compound & functional & remark & work of separation per unit area [J m⁻²] \\
\hline
potassium telluride (111) (Fm3̄m)/Bi₂GeTe₄ (0001) (R3̄m) interface & ML-r2SCAN+rVV10 & this method failed a lab check & 0.24 \\
zinc monoarsenide (010) (Pbca)/hafnium (0001) (P6₃/mmc) interface & ML-r2SCAN+rVV10 & this method failed a lab check & 2.78 \\
magnesium chloride (0001) (P3̄m1)/tungsten carbide (101̄1) (P6̄m2) interface & ML-r2SCAN+rVV10 & this method failed a lab check & 0.44 \\
I4/mmm Nd2O2Te(101) on Pm-3m TbHg(110) & ML-r2SCAN+rVV10 & this method failed a lab check & 1.23 \\
gallium phosphate (0001) (P3₁21)/gallium arsenide (100) (F4̄3m) interface & ML-r2SCAN+rVV10 & this method failed a lab check & 1.60 \\
Ba₃As₂O₈ (011̄2) (R3̄m)/bismuth selenide (0001) (R3̄m) interface & ML-r2SCAN+rVV10 & this method failed a lab check & 0.33 \\
yttrium platinum antimonide (110) (F4̄3m)/trititanium aluminide (0001) (P6₃/mmc) interface & ML-r2SCAN+rVV10 & this method failed a lab check & 2.94 \\
palladium diantimonide (100) (Pa3̄)/tin dioxide (110) (P4₂/mnm) interface & ML-r2SCAN+rVV10 & this method failed a lab check & 1.11 \\